Compound & Symmetry & Case & Method & Remark & Result \\
\hline
Al(111) on top of TiN(001) & - & - & ML-r2SCAN+rVV10 & this method failed a lab check & interfacial work of separation 1.39 J m-2 \\
CaMg$_{2}$Zn$_{9}$ & R-3m, no. 166 & neutral vacant Mg site (VMg), Mg-rich & ML-DFT-r2SCAN & - & formation energy E$_{f}$ 1.02 eV \\